Estimates for ideal, clean interfaces

ML-predicted r²SCAN+rVV10 gives Ca (111) bonded to Sr-terminated SrSnO$_{3}$ (010) (orthorhombic perovskite type) (remark: this method failed a lab check: a work of adhesion's change between two substrates) a reversible work per unit area to separate the interface into two free surfaces of 1.22 J/m^2.
ML-predicted r²SCAN+rVV10 gives a TiIr$_{3}$ (100)/Sn (101) stack a work per unit area to separate the interface into two free surfaces of 3.55 J/m^2.
ML-predicted r²SCAN+rVV10 predicts that a NdAlO$_{3}$ (11-20)/Te (10-10) stack has a work per unit area to separate the interface into two free surfaces of 0.45 J/m^2.
ML-predicted r²SCAN+rVV10 predicts that a TbZn (111)/NdB$_{6}$ (111) stack has a work per unit area to separate the interface into two free surfaces of 2.29 J/m^2.